Estimated by a model fitted to DFT

compound & symmetry & case & method & migration barrier [eV] \\
\hline
SiC & P63mc & Au migration by the vacancy mechanism, 4H, on Si's site, paired with a vacancy of Si, charge +1 & ML-HSE06 & 4.88 \\
zinc-blende BAs & - & interstitial Ge diffusion, q = -2 & ML-HSE06 & 1.76 \\